Machine-learning estimates, not calculations

1. diamond cubic Si, nearest-neighbour pair of the Ag_Si substitutional defect and Zn at a site normally held by Si: ML-predicted HSE06 (remark: shallow levels aren't counted) transition level for 0/-1 relative to the VBM 0.42 eV
2. monoclinic HfO2, Lu_Hf-Mn_i complex: surrogate HSE06 (remark: shallow levels aren't counted) location of ε(+2/+1) above the valence band edge 2.21 eV
3. 4H-SiC (space group P63mc), Pt in place of one C atom beside substitutional As on the Si sublattice: ML-HSE06 (remark: shallow levels aren't counted) transition level above valence band (0/-1) 2.48 eV
4. monoclinic ZrO2, Zr vacancy and the Be-on-Zr substitution side by side: ML-estimated HSE06 (remark: shallow levels aren't counted) 0/-1 thermodynamic level (from VBM) 1.6 eV